Surrogate-model predictions

| formula | method | remark | work of separation [J/m²] |
|---|---|---|---|
| P2₁/m TaS₃(102̄) on a Fm3̄m Co₂MnSi(111) substrate | ML-estimated r2SCAN+rVV10 | - | 2.25 |
| Pm3̄m NdHg(100) on an I4₁/amd BaCu₂O₂(001) substrate | ML-estimated r2SCAN+rVV10 | this method failed a lab check: work of separation | 2.76 |
| P6₃/mmc VP(101̄0) on a P4/mbm RbAlF₄(100) substrate | ML-estimated r2SCAN+rVV10 | this method failed a lab check: work of separation | 0.24 |
| P6̄m2 WC(112̄0) on an I4₁md NbP(103) substrate | ML-estimated r2SCAN+rVV10 | - | 3.13 |